Learned estimates of DFT results for possibly hypothetical materials (not first-principles results).

HoZnAl (space group P6̄2m) by ML-r2SCAN → plasma energy ħω_p (r2SCAN) 2.34 eV
Zr₂Ni₃Si (space group P6₃/mmc) by ML-r2SCAN → ωp 2.94 eV
Ca₂Zn₃InAl₄ (space group P4̄m2) by ML-r2SCAN → ωp 5.18 eV
Y₇InTe₂S₆ (space group P6₃/mmc) by ML-r2SCAN, from the Fermi surface → mean free-carrier plasma frequency ωpl 2.26 eV
V₆IrAl (space group Pm3̄) by ML-r2SCAN → ωp 3.03 eV
HfMo2 (space group Fd-3m) by ML-r2SCAN → ωp 5.13 eV
Sc4Cu3Al (space group P4/mmm) by ML-r2SCAN → ωp 4.15 eV
In2Se (space group I41/amd) by ML-r2SCAN+rVV10 → ωp 3.09 eV
TlNb₆Te₈ (space group P6̄) by ML-r2SCAN → plasma energy ħω_p (r2SCAN) 1.71 eV
FeScSe3 (space group I41/amd) by ML-r2SCAN+rVV10 → ωp 0.85 eV
RuPd₂Au (space group R3̄m) by ML-r2SCAN → ωp 5.95 eV
PrCu₂Pt (space group Fm3̄m) by ML-r2SCAN → ωp 5.10 eV
RhGaAl₂ (space group Cmcm) by ML-r2SCAN → ωp 4.49 eV
HfRuRh₂B (space group P4/mmm) by ML-r2SCAN → ωp 3.46 eV
Zr₃CuP₃Pd₄ (space group P4/mbm) by ML-r2SCAN → ωp 2.31 eV
Ca12Bi17Pt9Rh3Au (space group Amm2) by ML-r2SCAN+rVV10 → ωp 2.77 eV
Ti8C3N4 (space group R-3m) by ML-r2SCAN → ωp 3.39 eV
Mg9Sc5VSi4Pt3 (space group P-4m2) by ML-r2SCAN → ωp 1.91 eV
Ba₂SrMgCu₂N₄ (space group F4̄3m) by ML-r2SCAN → ωp 2.16 eV
Nb6PdIr (space group Pm-3) by ML-r2SCAN → ωp 3.23 eV
Ti₂Rh₃Al₂ (space group C2/m) by ML-r2SCAN → ωp 2.88 eV
U₂Mn₁₂P₇ (space group P6̄) by ML-r2SCAN → ωp 1.15 eV
Ti₃Ni₂Si₄ (space group C2/m) by ML-r2SCAN → ωp 2.44 eV
Ag₅Ni₂Al (space group I4/mcm) by ML-r2SCAN → ωp 4.84 eV